Neural-network predictions (not calculations):

We ran ML-r²SCAN+rVV10 on melt-quenched amorphous In₅Sb₁₃Te₈₂ (remark: a learned potential made the glass) and found that its density is 5.84 g/cm³. We ran ML-r²SCAN+rVV10 with HSE06 band edges on a rhombohedral Ba₃As₂O₈(0001)/trigonal MgAl₂C₂(0001) junction and found that its valence offset (film less substrate) is -4.47 eV.